Calculated results with some random noise added

- BN (boron nitride) (space group F-43m, no. 216), nickel interstitial migration, zinc-blende, +2 charge state, unpaired electrons: 2: approximate r²SCAN migration barrier (in all three dimensions) 0.79 eV